# Learned estimates of DFT results for possibly hypothetical materials (not simulated directly)

As2F2FeO8V (space group P-1)
functional: ML-r²SCAN+U and HSE06
birefringence: 0.329

LiO4RbS (space group Pnma)
functional: ML-HSE06
birefringence: 0.007

LiVO3 (space group P21/c)
functional: ML-HSE06
birefringence: 0.172

F6MgSn2 (space group P21/c)
functional: ML-HSE06
birefringence: 0.033

Be18CrGa3O24 (space group P-31m)
functional: ML-HSE06, on the structure from r²SCAN+U, of the electrons alone, at long wavelengths
birefringence: 0.022

Cs2Po (space group Fm-3m)
functional: ML-HSE06
birefringence: 0.000

Mg4O9Sb2 (space group P-3c1)
functional: ML-HSE06, of the electrons alone, at long wavelengths
birefringence: 0.026

ZnGa2Te4 (space group I-4)
functional: ML-r²SCAN, of the electrons alone, at long wavelengths
birefringence: 0.024

BaCl8Y2 (space group C2/m)
functional: ML-HSE06
birefringence: 0.078

K2ZnCl4 (space group Pnma)
functional: ML-r2SCAN
birefringence: 0.019

Rb3Nb3O6(BO3)2 (space group P31m)
functional: ML-r2SCAN
birefringence: 0.061

AlB6O18ScZn6 (space group R-3)
functional: ML-r2SCAN
birefringence: 0.037

Ce2K2Se6Sn (space group C2/c)
functional: ML-r²SCAN, of the electrons alone, at long wavelengths
birefringence: 0.781

InMgSe4Y (space group Fd-3m)
functional: ML-r2SCAN
birefringence: 0.003

Cs2U3O8(WO3)2 (space group P-1)
functional: ML-HSE06
birefringence: 0.151

Nd2CaRuO6 (space group P21/c)
functional: ML-r²SCAN and HSE06
birefringence: 0.064